{"compound": "AgBaP", "space_group": "I4_1md, #109", "method": "ML-r²SCAN+rVV10", "effective mass of electrons [m_0]": 0.36}
{"compound": "interface of InP with Ga0.875In0.125P on GaAs(001)", "method": "ML-HSE06 with spin–orbit coupling", "remark": "this method failed a lab check", "valence band step from the second layer to the first layer [eV]": 0.04}
{"compound": "Y4Si10Ni3Rh3", "space_group": "Ibam, #72", "method": "ML-r²SCAN", "incompressibility [GPa]": 147}
{"compound": "Ni (111) on a BaSO4 (001) (baryte structure) substrate", "method": "ML-r²SCAN+rVV10 with HSE06 band edges", "Φ_Bn [eV]": 4.10}